At the ML-DFT (r2SCAN) level, a (210)-oriented surface of orthorhombic AuYSe2 (Pmn2_1) shows an ionisation energy of 5.60 eV.

At the ML-DFT (r2SCAN) level, a (001)-oriented surface of orthorhombic DyRbGeS4 (P2_12_12_1) (remark: 4f levels left out) shows an ionisation energy of 4.23 eV.

At the ML-DFT (r2SCAN) level, a (11-1)-oriented surface of monoclinic AgGaMg2Se2S2 (P2) shows an ionisation energy of 5.97 eV.

According to ML-DFT (r2SCAN), a (010)-oriented surface of monoclinic Ga5P3Te3 (Cc) has an ionisation energy of 5.15 eV.

At the ML-DFT (r2SCAN) level, a (121)-oriented surface of tetragonal CrBe15O16 (P-4) shows an ionisation energy of 3.42 eV.

According to ML-DFT (r2SCAN), a (10-17)-oriented surface of rhombohedral Bi2TeF4 (R-3m) has an ionisation energy of 5.33 eV.

At the ML-r²SCAN+rVV10 level, the (1-11) surface of Hf3ZrO8 (P1) shows an ionisation energy of 6.72 eV.

At the ML-DFT (r2SCAN) level, the (010) surface of CuCdGaSe3 (Cm) shows an ionisation energy of 5.22 eV.

According to ML-r²SCAN+rVV10, a (10-11)-oriented surface of hexagonal NaSi3As3 (P6_3/m) has an ionisation energy of 4.67 eV.

According to ML-DFT (r2SCAN), a (100)-oriented surface of cubic Zn3Mg2Cs2F12 (P2_13) has an ionisation energy of 6.97 eV.

At the ML-DFT (r2SCAN) level, the (111) surface of Na12Y3ScP8 (Ia-3) shows an ionisation energy of 2.99 eV.

According to ML-DFT (r2SCAN), a (301)-oriented surface of tetragonal AgRbC2 (P4/mmm) has an ionisation energy of 4.34 eV.

According to ML-DFT (r2SCAN), a (10-10)-oriented surface of hexagonal Ga9Al3B4C12 (P6_3/mmc) has an ionisation energy of 4.37 eV.

At the ML-DFT (r2SCAN) level, the (101) surface of C9H11N3O2 (Cc) shows an ionisation energy of 5.50 eV.

According to ML-r²SCAN+rVV10, a (20-1)-oriented surface of monoclinic ZrLi2Te3 (C2/m) has an ionisation energy of 4.59 eV.

According to ML-DFT (r2SCAN), the (01-12) surface of Fe3O4 (R-3) has an ionisation energy of 4.72 eV.

At the ML-r²SCAN+rVV10 level, a (001)-oriented surface of tetragonal Zn3SrS4 (I-42m) shows an ionisation energy of 5.74 eV.

According to ML-r²SCAN+rVV10, a (102)-oriented surface of tetragonal CdMgTe2 (I-42d) has an ionisation energy of 5.85 eV.

At the ML-DFT (r2SCAN) level, a (01-12)-oriented surface of trigonal In2Ca2S5 (P-3m1) shows an ionisation energy of 5.53 eV.

According to ML-DFT (r2SCAN), a (010)-oriented surface of triclinic MgSb2S (P1) has an ionisation energy of 4.82 eV.

According to ML-r²SCAN+rVV10, the (103) surface of Tl2PdSb4Se8 (P-1) has an ionisation energy of 5.12 eV.

According to ML-DFT (r2SCAN), a (102)-oriented surface of monoclinic C9H11NO5 (P2_1) has an ionisation energy of 5.91 eV.

According to ML-DFT (r2SCAN), a (0001)-oriented surface of rhombohedral CdBr (R-3m) has an ionisation energy of 6.46 eV.

According to ML-r²SCAN+rVV10, the (10-10) surface of Na2Nb2SeS3 (P3m1) has an ionisation energy of 3.72 eV.

At the ML-DFT (r2SCAN) level, a (111)-oriented surface of orthorhombic HfCeCaPN5 (Fmmm) shows an ionisation energy of 4.67 eV.

According to ML-r²SCAN+rVV10, a (111)-oriented surface of tetragonal Th2TiO6 (P4_2/mnm) has an ionisation energy of 6.27 eV.

At the ML-r²SCAN+rVV10 level, the (10-10) surface of Mg3Se2S (P63/mmc) shows an ionisation energy of 5.90 eV.

According to ML-DFT (r2SCAN), a (110)-oriented surface of tetragonal AgBSe2 (I-42d) has an ionisation energy of 5.60 eV.

At the ML-DFT (r2SCAN) level, a (110)-oriented surface of tetragonal AlZnAgTe3 (I-42d) shows an ionisation energy of 5.51 eV.

At the ML-r²SCAN+U level, the (111) surface of CoF2 (Fm-3m) shows an ionisation energy of 7.23 eV.

According to ML-r²SCAN+rVV10, a (010)-oriented surface of monoclinic AsTe2I (P2_1/c) has an ionisation energy of 5.42 eV.

According to ML-r²SCAN+rVV10, the (100) surface of Mg3N2 (Amm2) has an ionisation energy of 3.80 eV.